Estimates for ideal, clean interfaces

compound & functional & remark & work of separation [J/m²] \\
\hline
Nb$_{2}$B$_{3}$ (010)/NdTe (100) & surrogate r²SCAN+rVV10 & - & 2.14 \\
K (110) bonded to Nb$_{2}$O$_{5}$ (100) (B-type pentoxide type) & surrogate r²SCAN+rVV10 & this method failed a lab check: a work of adhesion's change between two substrates & 1.15 \\
Pmc21 ScAlN2(010) [wurtzite (10-10)] on P-4m2 AlInP2(100) [zincblende (110)] & surrogate r²SCAN+rVV10 & - & 1.51 \\
Li$_{2}$CN$_{2}$ (101)/MgF$_{2}$ (101) & surrogate r²SCAN+rVV10 & - & 0.77 \\
RuAl (110)/AgAlSe$_{2}$ (101) & surrogate r²SCAN+rVV10 & this method failed a lab check: work of separation & 1.65 \\
Nb$_{3}$Si$_{2}$ (110)/Nb$_{2}$GaC (0001) & surrogate r²SCAN+rVV10 & - & 4.59 \\
PrPt$_{2}$ (110)/CsBr (110) & surrogate r²SCAN+rVV10 & this method failed a lab check: work of separation & 0.7 \\
CoAl (110) bonded to Si-terminated Mo$_{5}$Si$_{3}$ (110) (W5Si3 type) & surrogate r²SCAN+rVV10 & this method has passed no lab check, and failed one on pairs that react & 3.59 \\
rhombohedral Ga$_{2}$O$_{3}$ (10$\bar{1}$1)/RbSmO$_{2}$ (10$\bar{1}$4) & surrogate r²SCAN+rVV10 & - & 1.35 \\
NiSb (10$\bar{1}$0)/TmMg (110) & surrogate r²SCAN+rVV10 & - & 2.81 \\
TiW (111) [bcc (111)]/Ti$_{5}$Al$_{2}$C$_{3}$ (0001) & surrogate r²SCAN+rVV10 & - & 4.28 \\
Fe (110)/Nb$_{3}$B$_{2}$ (100) & surrogate r²SCAN+rVV10 & - & 5.06 \\
R32 Ni3Se2(10-11) on C2/m CuAl(001) & surrogate r²SCAN+rVV10 & - & 1.73 \\
VB (111)/MoB$_{2}$ (10$\bar{1}$1) & surrogate r²SCAN+rVV10 & - & 4.99 \\
Ni$_{3}$Sn$_{4}$ (001)/AlInP$_{2}$ (001) [zincblende (100)] & surrogate r²SCAN+rVV10 & this method failed a lab check: work of separation & 1.2 \\
ZrB$_{2}$ (0001)/Ba$_{3}$V$_{2}$O$_{8}$ (0001) & surrogate r²SCAN+rVV10 & this method failed a lab check: work of separation & 0.44 \\